| Compound | Symmetry | System | Method | Remark | Result |
|---|---|---|---|---|---|
| triclinic C6H10Ir4Cl4N8S2 | P-1, no. 2 | - | ML-r2SCAN+rVV10 | - | hole mass 6 m_e |
| VAu2 on CdSe(10-10) | - | - | ML-r2SCAN | - | interface energy 0.6 J/m² |
| amorphous lead tungsten bismuth tellurium oxide (Bi/(Pb+W+Bi+Te) = 0.21, W/(Pb+W+Bi+Te) = 0.2, Te/(Pb+W+Bi+Te) = 0.08) | - | - | ML-r2SCAN with HSE06's shift | a learned potential made the glass; this method failed a lab check | estimated Tauc gap 3.3 eV |
| a-S-Ge-Te (22 at.% Ge and 16 at.% Te, balance S) | - | - | an ML model of a learned potential | - | density 3.0 g/cm³ |
| crystalline Sc3W on amorphous ZrO2 | - | - | ML-r2SCAN | a learned potential made the glass; this method failed a lab check | effective work function 3.5 eV |
| monoclinic Rb8PuTeO13 | Cm, no. 8 | - | ML-HSE06 | - | estimated band gap 2.9 eV |
| LaZn3P3 | Pnma | - | ML-r2SCAN | - | shear modulus 44 GPa |
| Mo2C/InP (001) Schottky contact | - | - | ML-r2SCAN | - | interface energy 1.2 J/m² |
| orthorhombic V2Si4O13 | Pmm2, no. 25 | T = 300 K | ML-r2SCAN | - | isotopically pure lattice thermal conductivity 3 W/(m K) |
| In0.625Al0.3125Ga0.0625As/Al0.6875Ga0.3125As0.6875P0.3125 interface, coherently strained to (110)-oriented ZnSe0.9375Te0.0625 | - | - | ML-HSE06+SOC | this method failed a lab check | electron barrier from the first layer into the second 0.3 eV |
| a-SiO2/a-HfO2 (oxide layer: 50% Mo + 50% Pr) | - | - | ML-r2SCAN | a learned potential made the glass; this method failed a lab check; the HfO2 is largely crystalline | threshold shift -0.40 V |
| MgPt3Sn3 | R3m | - | ML-r2SCAN | - | resistivity at 300 K 14 μΩ cm |
| hexagonal VB2 | P6/mmm, no. 191 | - | ML-r2SCAN, quasi-harmonic to first order | - | mean linear thermal expansion at 300 K by r2SCAN 6 10⁻⁶/K |
| a-Mo-B-H (44 at.% B and 12 at.% H, balance Mo, mass density 2.366 g cm⁻³) | - | - | ML-r2SCAN+rVV10 | a learned potential made the glass | Young's modulus 295 GPa |
| monoclinic SrPrGdSi2S4O4 | Cc, no. 9 | (010) facet | ML-r2SCAN | - | surface energy 0.8 J/m2 |
| rhombohedral PtTiI6 | R3, no. 146 | - | ML-r2SCAN+U | - | estimated band gap 1.1 eV |
| tetragonal SrMoO4 (112) covered by MAX-phase Ti2AlN (0001) | - | - | ML-r2SCAN+rVV10 | this method failed a lab check | work of separation 2.9 J/m² |
| rhombohedral LaAlO3 (01-12)/scheelite-type ZrGeO4 (001) | - | - | ML-r2SCAN+rVV10 with HSE06 band edges | - | valence offset (film less substrate) 1.8 eV |
| monoclinic Mg3CdAsIrS5 | C2, no. 5 | Cd monovacancy (VCd), at the allowed chemical potentials that minimize its formation energy | ML-r2SCAN+rVV10 with HSE06 band edges | further charges may be stable | formation energy with Fermi level in mid gap 1.3 eV |
| Ia-3 In2O3(110) on Im-3m V(110) | - | - | ML-r2SCAN+rVV10 | this method failed a lab check | work of separation 4.1 J/m² |
| tetragonal Hf4GaNi3 | P4/mmm, no. 123 | - | ML-r2SCAN | - | estimated band gap 0.0 eV |
| trigonal Sr3Sb2S8 | P-3m1, no. 164 | - | ML-r2SCAN | - | estimated band gap 1.2 eV |
| Mg (0001)/YF3 (010) interface | - | - | ML-r2SCAN+rVV10 with HSE06 band edges | - | electron barrier 2.7 eV |
| trigonal ordered Hf0.125Ti0.875O2 | P3121, no. 152 | - | ML-HSE06 | without LO-TO splitting | highest zone-center phonon 855 cm-1 |